# A fitted model's guesses

Within an ML model of a learned potential, glassy MgSiAlOx (Mg:Si:Al = 63:29:8) is found to have a mass density ρ_m of 2.8 g/cc.

glassy SrLaSiTaOx (Sr:La:Si:Ta = 42:32:17:9) was studied in an ML model of a learned potential, where its mass density ρ_m equals 5.1 g/cc.

Within an ML model of a learned potential, glassy TaSrScOx (Ta:Sr:Sc = 57:28:15) is found to have a mass density ρ_m of 6.1 g/cc.

Within an ML model of a learned potential, amorphous Al46Sb41Y13 oxide is found to have a mass density ρ_m of 4.1 g/cc.